Rough figures, taken from calculations and perturbed at random

We ran approximate r2SCAN on He on interstitial sites [0] in BN (zinc-blende) and found that its diffusion barrier (in all three dimensions) is 2.24 eV.